# A fitted model's guesses for real and hypothetical materials (not first-principles results)

Formula; Space group; Method; vib. free energy (50 K) [meV atom⁻¹]
ordered Ga₀.₂₅Al₀.₇₅N; Pmn2₁; ML-r2SCAN; 94
pyrochlore Tm₂Mn₂O₇; -; ML-r²SCAN+U; 70
BaZr₂In₁₃Ni₄; P6/mmm; ML-r2SCAN; 21
AsBi2Se2O2; C2/m; ML-r2SCAN; 31